Surrogate-model predictions

1. body-centered cubic Na (100)/hexagonal BaAgP (10-10) interface: ML-predicted r2SCAN+rVV10 (remark: this method failed a lab check: work of separation) interface separation energy 0.6 J/m²
2. cubic Nb3Pt (100)/hexagonal TiSe (10-10) interface: ML-predicted r2SCAN+rVV10 interface separation energy 2.8 J/m²
3. cubic YH2 (111)/marcasite-type OsSb2 (110) interface: ML-predicted r2SCAN+rVV10 (remark: this method failed a lab check: work of separation) interface separation energy 1.5 J/m²
4. tetragonal TaO2 (110)/trigonal ZrTe2 (0001) interface: ML-predicted r2SCAN+rVV10 interface separation energy 0.5 J/m²
5. cubic KCl (110)/tetragonal CuGaSe2 (110) interface: ML-predicted r2SCAN+rVV10 interface separation energy 0.3 J/m²
6. orthorhombic Nb5B6 (010)/orthorhombic CaTi2O4 (001) interface: ML-predicted r2SCAN+rVV10 interface separation energy 3.2 J/m²
7. face-centered cubic Pt (111)/hexagonal ZrB2 (10-11) interface: ML-predicted r2SCAN+rVV10 interface separation energy 4.5 J/m²
8. orthorhombic Ca3SiO (110)/orthorhombic BaPdS2 (010) interface: ML-predicted r2SCAN+rVV10 interface separation energy 1.5 J/m²
9. cubic ZrRh3 (100)/rhombohedral PdCoO2 (0001) interface: ML-predicted r2SCAN+rVV10 interface separation energy 5.2 J/m²
10. orthorhombic LaAsTe (001)/rhombohedral KTbS2 (10-14) interface: ML-predicted r2SCAN+rVV10 interface separation energy 0.8 J/m²
11. face-centered cubic Au (111)/rhombohedral KErS2 (10-14) interface: ML-predicted r2SCAN+rVV10 (remark: this method failed a lab check: work of separation) interface separation energy 0.9 J/m²
12. α-Ga (100)/B2 PrHg (100) interface: ML-predicted r2SCAN+rVV10 interface separation energy 2.4 J/m²
13. cubic FeNi3 (111)/hexagonal CuS (0001) interface: ML-predicted r2SCAN+rVV10 interface separation energy 2.5 J/m²
14. marcasite-type NiSb2 (010)/cementite-type Cr3C (011) interface: ML-predicted r2SCAN+rVV10 interface separation energy 3.1 J/m²
15. Be (0001) bonded to V-terminated A15-type V3Si (111): ML-predicted r2SCAN+rVV10 (remark: this method has passed no lab check, and failed one on pairs that react) work of interfacial separation per unit area 3.9 J/m²
16. Imm2 Cu2GeTe3(101) on Fm-3m HfO2(111): ML-predicted r2SCAN+rVV10 (remark: this method failed a lab check: work of separation) interface separation energy 0.6 J/m²
17. P21/m MoTe2(001) on Cmcm FeAl6(100): ML-predicted r2SCAN+rVV10 interface separation energy 0.8 J/m²
18. CrB-type TaB (001)/cubic CdS (110) interface: ML-predicted r2SCAN+rVV10 (remark: this method failed a lab check: work of separation) interface separation energy 1.9 J/m²
19. cubic CaO (100)/orthorhombic inverse perovskite Sr3SiO (010) interface: ML-predicted r2SCAN+rVV10 interface separation energy 0.6 J/m²
20. antifluorite Rh2P (111)/hexagonal ZnO (11-20) interface: ML-predicted r2SCAN+rVV10 (remark: this method failed a lab check: work of separation) interface separation energy 1.3 J/m²
21. hexagonal MoC (11-20)/tetragonal Pt3Ge (101) interface: ML-predicted r2SCAN+rVV10 interface separation energy 4.3 J/m²
22. orthorhombic YGe (111)/orthorhombic AgCuS (010) interface: ML-predicted r2SCAN+rVV10 (remark: this method failed a lab check: work of separation) interface separation energy 1.6 J/m²
23. Cmcm HfSi2(001) on P-62m Pd2Si(11-21): ML-predicted r2SCAN+rVV10 interface separation energy 2.8 J/m²
24. zircon-type YVO4 (110)/t-ZrO2 (001) interface: ML-predicted r2SCAN+rVV10 interface separation energy 1.3 J/m²
25. P-31c Ti3O(0001) on Fd-3m TiW(111) [bcc (111)]: ML-predicted r2SCAN+rVV10 interface separation energy 4.7 J/m²
26. ferroelectric orthorhombic HfO2 (110)/cubic PbF2 (110) interface: ML-predicted r2SCAN+rVV10 interface separation energy 1.5 J/m²
27. ε-Ni3N (10-11)/hexagonal Ru (10-11) interface: ML-predicted r2SCAN+rVV10 interface separation energy 4.5 J/m²
28. I4/m Ta4N5(100) on Pnma PtSi(100): ML-predicted r2SCAN+rVV10 interface separation energy 2.6 J/m²
29. P213 CoSi(110) on I4/m Hf5Te4(100): ML-predicted r2SCAN+rVV10 interface separation energy 1.5 J/m²
30. CaCu5-type ThIr5 (0001)/C49 HfGe2 (010) interface: ML-predicted r2SCAN+rVV10 interface separation energy 4.9 J/m²
31. hexagonal TaB2 (10-12)/orthorhombic Ti3B4 (001) interface: ML-predicted r2SCAN+rVV10 interface separation energy 4.8 J/m²
32. P4/mmm BaNb4O6(001) on P-3m1 CaMg2N2(0001): ML-predicted r2SCAN+rVV10 (remark: this method failed a lab check: work of separation) interface separation energy 1.7 J/m²